Neural-network predictions for real and hypothetical materials (not first-principles results).

1. amorphous Y37Te26Se37: ML-r²SCAN+rVV10 (remark: a learned potential made the glass) formation energy -1.4 eV/atom
2. Na₁₈.₈P₁₀.₅Si₇.₅B₅O₅₈.₂ glass: ML-r²SCAN+rVV10 (remark: a learned potential made the glass) formation energy -2.5 eV/atom
3. Hf₁₄.₃Sc₇.₈Ta₇.₈La₄.₁O₆₆ glass: ML-r²SCAN+rVV10 (remark: a learned potential made the glass) formation energy -3.6 eV/atom
4. amorphous Si40N43H17 at 2.489 g/cm³: ML-r²SCAN+rVV10 (remark: a learned potential made the glass) formation energy -0.8 eV/atom